Estimates, from a fitted model

Columns: ML-estimated energy gap [eV]; ML-estimated total thermal conductivity [W/m·K]; ML-estimated Debye temperature θ_D [kelvin]; ML-estimated highest Raman-active frequency [cm-1]
Co0.8Fe0.2NaO2 (cobalt iron sodium oxide): 1.5 6.1 540 580
Y1.95Er0.05O3 (yttrium erbium oxide): 5.7 9 480 610
Cs2Te0.08Se0.92I6: 1.3 0.39 100 190
Rb2NiS2 (rubidium nickel sulfide): 1.9 1.4 190 420
Li2Ge2Se5: 2.1 1.7 210 400
ZnBa3(SCl2)2: 4.3 0.9 230 310
Eu3Sb0.8Bi3.2S9: 1.0 0.77 210 300
MgSnP2 (magnesium tin phosphide): 1.9 7.8 350 370